Estimates for ideal, clean interfaces

At the surrogate r2SCAN+rVV10 level, cementite-type Cr<sub>3</sub>C(011)/TiO<sub>2</sub>(112) (I4<sub>1</sub>/amd) (remark: this method failed a lab check: work of separation) shows a work of separation of 2.4 J/m². According to surrogate r2SCAN+rVV10, rhombohedral SrNiF<sub>6</sub>(11-20)/orthorhombic SrGa<sub>2</sub>Te<sub>4</sub>(110) has a work of separation of 1.07 J/m². At the surrogate r2SCAN+rVV10 level, Pb(111)/antifluorite-structured Na<sub>2</sub>O(111) (remark: this method failed a lab check: a work of adhesion's change between two substrates) shows a work of separation of 0.43 J/m². At the surrogate r2SCAN+rVV10 level, trigonal PtS<sub>2</sub>(0001)/rhombohedral Bi<sub>2</sub>Te<sub>2</sub>S(0001) shows a work of separation of 0.27 J/m².